Estimates, from a fitted model

Columns: ML-estimated bulk modulus [GPa]; ML-estimated Debye temperature [kelvins]; ML-estimated average atomic volume [Å³]; ML-estimated total thermal conductivity [W/(cm K)]
Al<sub>6</sub>Au<sub>5</sub>: 120 268 17.15 0.469
HgMn<sub>2</sub>Se<sub>2</sub>Te: 44 165 26.6 0.0086
Co<sub>4</sub>LaSb<sub>12</sub>: 90 305 22.6 0.0367
K2PdBr6: 16 142 30.1 0.0078
GaH<sub>6</sub>K<sub>3</sub>: 15 290 16.67 0.0183
LaP<sub>2</sub>Rh<sub>2</sub>: 140 356 16.86 0.121
Fe4C: 170 394 10.17 0.135
B<sub>2</sub>CPt<sub>2</sub>Tb: 220 348 12.79 0.145
FeW<sub>2</sub>: 300 374 14.18 0.161
Y6CoBi2: 58 221 27.5 0.0160
H<sub>12</sub>ORu<sub>11</sub>: 220 485 8.03 0.300
Lu<sub>5</sub>Mo<sub>4</sub>O<sub>16</sub>: 180 443 11.94 0.0358
K<sub>2</sub>O<sub>10</sub>Ti<sub>3</sub>Y<sub>2</sub>: 130 545 12.63 0.0228
CuI<sub>0.4</sub>Br<sub>0.6</sub>: 38 165 25.2 0.0091
CoRh2Se4: 90 261 17.93 0.0211
SmNi2Sn2: 100 260 19.43 0.209
TmFe2H12C10O8: 22 318 11.18 0.0227
Bi4Te4Br3Cl: 24 138 33.5 0.0061
SiSrZn: 54 337 24.2 0.0441
BaNd<sub>2</sub>O<sub>4</sub>: 100 350 16.95 0.0171
CuF<sub>3</sub>Rb: 49 303 14.40 0.0203
Bi<sub>3</sub>BrTe: 33 131 33.8 0.0058
As<sub>2</sub>Sr<sub>2</sub>Zn: 48 272 27.1 0.0152
F<sub>9</sub>FeOPb<sub>2</sub>: 40 241 14.24 0.0133